Estimates for ideal, clean interfaces

NiAl(110)/Pd-terminated PdCoO2(0001) stack
functional: estimated r2SCAN+rVV10
remark: this method has passed no lab check, and failed one on pairs that react
work of separation: 4.85 J/m²

ScPtSb(110) [F-43m] covered by KCl(100) [Fm-3m]
functional: estimated r2SCAN+rVV10
work of separation: 0.52 J/m²

Co2B(101) [I4/mcm] covered by ScAl3(110) [Pm-3m]
functional: estimated r2SCAN+rVV10
work of separation: 3.84 J/m²

TaB2(10-11) [P6/mmm] covered by Al(110) [Fm-3m]
functional: estimated r2SCAN+rVV10
work of separation: 2.14 J/m²

B6P(10-11) [R-3m] covered by TaB2(10-11) [P6/mmm]
functional: estimated r2SCAN+rVV10
remark: this method failed a lab check: work of separation
work of separation: 2.47 J/m²

Sb2Te(0001) [P-3m1] covered by Mo(111) [Im-3m]
functional: estimated r2SCAN+rVV10
work of separation: 2.82 J/m²

Fd-3m Fe3O4(100) on I4/mmm SnF4(001)
functional: estimated r2SCAN+rVV10
remark: this method failed a lab check: work of separation
work of separation: 0.98 J/m²

P63/mmc Nb2GaC(0001) on P-3m1 TiSe2(0001)
functional: estimated r2SCAN+rVV10
work of separation: 2.59 J/m²

SrTiO3(110) [Pm-3m] covered by MgAl2Se4(0001) [R-3m]
functional: estimated r2SCAN+rVV10
work of separation: 0.23 J/m²

Pt(110) [Fm-3m] covered by Ta2GaC(0001) [P63/mmc]
functional: estimated r2SCAN+rVV10
work of separation: 6.24 J/m²

AlInP2(100) [P-4m2] [zincblende (110)] covered by YGe(001) [Cmcm]
functional: estimated r2SCAN+rVV10
remark: this method failed a lab check: work of separation
work of separation: 1.26 J/m²

ScAuSn(100) [F-43m] covered by C(100) [Fd-3m]
functional: estimated r2SCAN+rVV10
work of separation: 2.5 J/m²

Pa-3 CuS2(110) on Fd-3m MgAl2O4(110)
functional: estimated r2SCAN+rVV10
remark: this method failed a lab check: work of separation
work of separation: 1.07 J/m²

V5Si3(101) [I4/mcm] covered by Mg(0001) [P63/mmc]
functional: estimated r2SCAN+rVV10
work of separation: 2.24 J/m²

Pm-3m Sr3BiN(110) on Pnnm OsAs2(010)
functional: estimated r2SCAN+rVV10
work of separation: 0.99 J/m²

GeTe(111) [Fm-3m] covered by VP(10-10) [P63/mmc]
functional: estimated r2SCAN+rVV10
remark: this method failed a lab check: work of separation
work of separation: 0.81 J/m²